{"formula": "Ba2YCuBi2Se7", "sg": "I41/amd", "xc": "ML-r2SCAN+rVV10", "formation enthalpy [eV per atom]": -1.35}
{"formula": "NaAgIn2S4", "sg": "I-4, no. 82", "xc": "ML-r2SCAN+rVV10", "direction-averaged phonon thermal conductivity of the isotopically pure crystal at 300 K from the Boltzmann transport equation with r2SCAN [W/m·K]": 1.12}
{"formula": "Sr4PbF10", "sg": "I4/m, no. 87", "xc": "ML-r2SCAN+rVV10", "formation enthalpy [eV per atom]": -3.86}
{"formula": "amorphous Sr84Ni10In6 oxide", "xc": "ML-r2SCAN+rVV10", "remark": "a learned potential made the glass", "density [g/cm^3]": 4.64}
{"formula": "MnV2Cl6", "sg": "C2/m, no. 12", "xc": "ML-r2SCAN+U+rVV10", "formation enthalpy [eV per atom]": -1.62}
{"formula": "amorphous In87Ba13 oxide", "xc": "ML-r2SCAN", "remark": "a learned potential made the glass", "static dielectric constant": 15.4}
{"formula": "crystalline HfNbN2/a-ZrO2", "xc": "ML-r2SCAN", "remark": "a learned potential made the glass", "unrelaxed work of adhesion [J/m^2]": 1.81}
{"formula": "BaSrSeS", "sg": "P-1, no. 2", "xc": "ML-HSE06", "predicted E_gap [eV]": 3.07}
{"formula": "NaTl2BiF6", "sg": "Pmc2_1, no. 26", "xc": "ML-r2SCAN", "static ε_r": 22.7}
{"formula": "Pd2Te3Se", "sg": "P-3m1", "case": "(11-20) surface", "xc": "ML-r2SCAN+rVV10", "surface formation energy [J/m^2]": 0.67}
{"formula": "Ca2Zn4AlSi3", "sg": "P-4m2, no. 115", "xc": "ML-HSE06", "predicted E_gap [eV]": 0.00}
{"formula": "AgTl/a-HfO2", "xc": "ML-r2SCAN", "remark": "a learned potential made the glass; this method failed a lab check", "gate electrode EWF [eV]": 3.89}
{"formula": "TiAl on Si(110), with segregated Li", "xc": "ML-r2SCAN", "interfacial energy [J/m^2]": 0.27}
{"formula": "CuGa2 on Si (100), with segregated Cl", "xc": "ML-r2SCAN", "interfacial energy [J/m^2]": 0.63}
{"formula": "NiFeF5", "sg": "C2/c, no. 15", "xc": "ML-r2SCAN+U", "hole effective mass [mₑ]": 7.6}
{"formula": "(SiO2)0.687(Nb2O5)0.205(HfO2)0.108 glass", "xc": "ML-r2SCAN with HSE06's shift", "remark": "a learned potential made the glass; this method failed a lab check", "predicted Tauc bandgap E_g [eV]": 4.68}
{"formula": "Hf2ZrGeO8", "sg": "I-42m", "xc": "ML-HSE06", "predicted E_gap [eV]": 6.14}
{"formula": "In7Ge3MoN11", "sg": "P-3m1, no. 164", "xc": "ML-PBEsol with spin–orbit coupling", "resistivity ρ at 300 K [μΩ cm]": 44.6}
{"formula": "Hg3ZnTe4", "sg": "P-43m", "case": "(310) surface", "xc": "ML-r2SCAN+rVV10", "surface formation energy [J/m^2]": 0.32}
{"formula": "Ti(0001) on PbF2(111) (fluorite structure)", "xc": "ML-r2SCAN+rVV10", "remark": "this method failed a lab check", "reversible work per unit area to separate the interface into two free surfaces [J/m^2]": 2.86}
{"formula": "In0.625Al0.375As0.6875Sb0.3125/Al0.8125Ga0.1875Sb on GaSb(001)", "xc": "ML-HSE06 with spin–orbit coupling", "remark": "this method failed a lab check", "conduction band offset (Al0.8125Ga0.1875Sb relative to In0.625Al0.375As0.6875Sb0.3125) [eV]": 0.83}
{"formula": "Ca2Al3Ag3Sn4S12", "sg": "Fmm2, no. 42", "xc": "ML-r2SCAN", "static ε_r": 29.2}
{"formula": "amorphous Al54Hf27Zr10Ir9 oxide", "xc": "ML-r2SCAN+rVV10", "remark": "a learned potential made the glass", "density [g/cm^3]": 6.02}
{"formula": "amorphous SiO2/HfO2 with a mixed-oxide dipole layer (50% Pb, 50% Zr)", "xc": "ML-r2SCAN", "remark": "a learned potential made the glass; this method failed a lab check; the HfO2 is largely crystalline", "threshold-voltage change (ΔV_TH) [V]": -0.528}
{"formula": "Y2C on 6H-SiC (0001)", "xc": "ML-r2SCAN with HSE06 band edges", "remark": "this method failed a lab check", "barrier height Φ_Bn [eV]": 1.18}
{"formula": "AgRb3Cd4Cl12(1 1 0) surface", "sg": "Im-3, no. 204", "xc": "ML-r2SCAN+rVV10", "surface formation energy [J/m^2]": 0.40}
{"formula": "Li2Ca2Te3", "sg": "R-3m, no. 166", "xc": "ML-r2SCAN+rVV10", "static ε_r": 10.5}
{"formula": "tetraphosphorus triselenide", "sg": "Pnma, no. 62", "xc": "ML-r2SCAN", "ε_∞ (r2SCAN)": 5.26}
{"formula": "Er2CrS4", "sg": "Pca2_1, no. 29", "case": "for T = 300 K", "xc": "ML-r2SCAN", "phonon thermal conductivity of the isotopically pure crystal [W/m·K]": 1.79}
{"formula": "CaU5P2", "sg": "Immm", "case": "neutral Ca vacancy, Ca-rich", "xc": "ML-r2SCAN", "E_f [eV]": 2.12}
{"formula": "Ti15Al2AuN6(1 1 2) surface", "sg": "P4/mmm, no. 123", "xc": "ML-r2SCAN", "vacuum work function [eV]": 3.61}
{"formula": "SrCa5Se6", "sg": "C2/m, no. 12", "xc": "ML-r2SCAN+rVV10", "effective mass of electrons [mₑ]": 0.39}